Estimates, from a fitted model

compound | ML-estimated band gap [eV]
CsSnCl₂.₈₁Br₀.₁₉ is 2.63
HgFe₂S₄ is 0.80
CaYAgSe3 is 2.19
Rb0.2K0.8GdSe2 is 3.02
CCeF7 is 5.32
CdS₀.₃₃Te₀.₆₇ is 1.51
Cs₃Sb₁.₈₉Bi₀.₁₁Cl₉ is 2.89
Sb₃IrPt₀.₀₀₀₈Au₀.₀₀₃₂ is 0.31